Surrogate-model predictions

{"formula": "ZnO", "case": "nearest-neighbor Si(Zn)–P(O) pair", "xc": "surrogate hybrid DFT (HSE06)", "remark": "shallow levels aren't counted", "(+2/+1) level relative to the valence band maximum [eV]": 0.33}
{"formula": "BN", "sg": "F-43m", "case": "Ag on B's site next to a vacancy of B", "xc": "ML-predicted hybrid DFT (HSE06)", "remark": "shallow levels aren't counted", "(−1/−2) level relative to the valence band maximum [eV]": 2.73}
{"formula": "A-La2O3", "case": "nearest-neighbor Cr(i)–Ga(La) pair", "xc": "ML-predicted hybrid DFT (HSE06)", "remark": "shallow levels aren't counted", "(+3/+2) level relative to the valence band maximum [eV]": 1.94}
{"formula": "rhombohedral LaAlO3", "sg": "R-3c", "case": "Be on La's site next to Mg on Al's site", "xc": "ML-predicted hybrid DFT (HSE06)", "remark": "shallow levels aren't counted", "(+2/+1) level relative to the valence band maximum [eV]": 0.25}
{"formula": "ceria (CeO2)", "case": "nearest-neighbor Cr(i)–Sb(Ce) pair", "xc": "ML-estimated hybrid DFT (HSE06)", "remark": "shallow levels aren't counted", "(+3/+2) level relative to the valence band maximum [eV]": 2.4}
{"formula": "low quartz (SiO2)", "case": "nearest-neighbor F(i)–Ca(Si) pair", "xc": "surrogate hybrid DFT (HSE06)", "remark": "shallow levels aren't counted", "(−2/−3) level relative to the valence band maximum [eV]": 4.45}
{"formula": "CaF2", "sg": "Fm-3m", "case": "interstitial K next to interstitial Mn", "xc": "surrogate hybrid DFT (HSE06)", "remark": "shallow levels aren't counted", "(+3/+2) level relative to the valence band maximum [eV]": 3.92}
{"formula": "beta-Si3N4", "sg": "P63/m", "case": "Cd on Si's site next to Sn on Si's site", "xc": "ML-hybrid DFT (HSE06)", "remark": "shallow levels aren't counted", "(0/−1) level relative to the valence band maximum [eV]": 0.89}
{"formula": "HfZrO4", "sg": "Pc, monoclinic", "case": "nearest-neighbor In(Zr)–Be(Zr) pair, ordered alloy", "xc": "ML-hybrid DFT (HSE06)", "remark": "shallow levels aren't counted", "(−1/−3) level relative to the valence band maximum [eV]": 1.76}
{"formula": "monoclinic HfO2", "case": "nearest-neighbor F(i)–Nb(Hf) pair", "xc": "surrogate hybrid DFT (HSE06)", "remark": "shallow levels aren't counted", "(−1/−2) level relative to the valence band maximum [eV]": 4.68}
{"formula": "wurtzite BeO", "sg": "P63mc, hexagonal", "case": "nearest-neighbor C(i)–v(O) pair", "xc": "estimated hybrid DFT (HSE06)", "remark": "shallow levels aren't counted", "(+1/0) level relative to the valence band maximum [eV]": 4.92}
{"formula": "bixbyite In2O3", "sg": "Ia-3, cubic", "case": "nearest-neighbor N(O)–La(In) pair", "xc": "estimated hybrid DFT (HSE06)", "remark": "shallow levels aren't counted", "(+2/+1) level relative to the valence band maximum [eV]": 1.65}
{"formula": "alpha-Al2O3", "sg": "R-3c", "case": "Li on Al's site next to Li on Al's site", "xc": "surrogate hybrid DFT (HSE06)", "remark": "shallow levels aren't counted", "(−1/−2) level relative to the valence band maximum [eV]": 1.78}
{"formula": "GaN", "case": "nearest-neighbor La(Ga)–Fe(Ga) pair", "xc": "surrogate hybrid DFT (HSE06)", "remark": "shallow levels aren't counted", "(+1/0) level relative to the valence band maximum [eV]": 0.49}
{"formula": "monoclinic Ga2O3", "case": "nearest-neighbor Hf(Ga)–Ag(Ga) pair", "xc": "surrogate hybrid DFT (HSE06)", "remark": "shallow levels aren't counted", "(+1/0) level relative to the valence band maximum [eV]": 1.11}
{"formula": "Si2N2O", "sg": "Cmc21", "case": "Ca on Si's site next to interstitial Ni", "xc": "surrogate hybrid DFT (HSE06)", "remark": "shallow levels aren't counted", "(+1/0) level relative to the valence band maximum [eV]": 1.02}